Surrogate-model predictions

At the surrogate r2SCAN+rVV10 level, R-3m Ti5Al2C3 (0001)/P63/mmc Nb2GaC (0001) shows a work of separation of 5 J/m2.

According to surrogate r2SCAN+rVV10, P4/mbm Nb3B2(100) on I4/mcm Ta2Ni(110) has a work of separation of 4.8 J/m2.